Estimates, from a fitted model

Columns: ML-estimated atomic volume [Å³]; ML-estimated thermal conductivity [W/mK]
Mg₂As₇Ni₁₂: 13.32 6.3
LaInRh₂: 20.2 21.5
Ba₃MgAs₂O₉: 14.67 2.31
KYTe₃O₈: 16.97 1.32
P-1 C20I20PF6O4Se12: 26.2 1.14
Ba₂CaSi₂O₇: 15.10 1.78
K₂NaYCl₆: 28.4 1.18
Mn₀.₈Mg₀.₂B₂ (P6/mmm, No. 191): 8.09 27.0
Ti₃Sn₀.₂Pb₀.₈: 18.43 2.92
Ba₃Eu₆Nb₄Zn₃O₂₅: 13.26 2.23
GdBiSe: 27.1 10.1
Ba₃SnO₅: 17.72 1.63
Pd₁.₇₂Mn₀.₂₈Ge: 15.03 8.7
HfTl₂Ge₃O₉: 15.58 1.51
KNa4IO6: 13.56 1.65
Yb₂.₃₄₅Ca₁.₀₀₅Pr₀.₆₆As₃: 25.7 1.56
Ba₂Cd₀.₆Ca₀.₄Fe₂CuF₁₄: 13.72 1.41
AuSeS₂Br₅N₂: 26.8 0.83
K₄Yb₂Si₈O₂₁: 14.74 3.20
GeSiSe₀.₉₇S₀.₀₃: 22.9 4.13
SrMgB₆H₂₂O₂₂: 8.39 1.56
Br₄Li₂Pd: 25.6 1.22
C₂SeO₂Cl₂: 20.2 1.53
Cs₂Er₂MnO₆: 16.55 1.55
Cs7NbIn3Ge5: 37.8 0.55
H₅Ga₅N₂Cl: 14.61 3.19
SrHfZrP: 23.7 11.9
Sr3Nb6Si4O26: 13.38 2.36
Mg(SmTe2)2: 33.9 1.24
In2Ge: 24.7 27.1
Li₈TaC₂N₂O₃: 10.08 2.91
Eu₁₀O₁₉: 13.33 5.1